Machine-learning estimates for materials that may not exist.

Q: What does ML-r²SCAN give for AuIn2La3MgPt2 (space group Amm2)?
A: The interband contribution to ε2 at 1.25 eV is 27.0.

Q: What does ML-r²SCAN give for Ba3In4Pt4 (space group I-43m)?
A: The interband contribution to ε2 at 1.25 eV is 21.8.

Q: What does ML-r²SCAN give for Co5Ga6Ni (space group Cmmm)?
A: The interband contribution to ε2 at 1.25 eV is 18.0.

Q: What does ML-r²SCAN give for OPtTeZn (space group F-43m)?
A: The interband contribution to ε2 at 1.25 eV is 9.2.

Task: estimate the ML-r²SCAN result for Ca4IrAu (space group P21/c).
Answer: interband contribution to ε2 at 1.25 eV 26.8

Task: estimate the ML-r²SCAN result for Ni3O5 (space group I-4m2).
Answer: interband contribution to ε2 at 1.25 eV 14.1

Q: What does ML-r2SCAN+rVV10 give for ordered TiTe0.6S0.4 (space group Amm2)?
A: The interband contribution to ε2 at 1.25 eV is 25.6.

Task: estimate the ML-r²SCAN result for CaInSrZn (space group F-43m).
Answer: interband contribution to ε2 at 1.25 eV 11.7